Properties predicted by machine learning for known or invented materials (not simulated directly).

Rb4KSnMoO3F9 (R3m), (11-20) surface
functional: ML-r2SCAN meta-GGA
surface energy γ: 0.26 J m⁻²

La2BaO6 (No. 162), (2-1-12)-oriented surface
functional: ML-r2SCAN meta-GGA
surface energy γ: 0.43 J m⁻²